A fitted model's guesses

ML-r²SCAN gives a (110)-oriented surface of Mn3Cu2Se4 (space group Pna21) a surface energy γ of 0.38 J/m2.
ML-r²SCAN predicts that a (103)-oriented surface of V3Zr2Si3 (space group I4cm) has a surface energy γ of 2.36 J/m2.
ML-r²SCAN gives the (11-21) surface of CaScZn (space group P-62m) a surface energy γ of 0.91 J/m2.
ML-r²SCAN predicts that a (011)-oriented surface of SnRhCuSe4 (space group Imma) has a surface energy γ of 0.52 J/m2.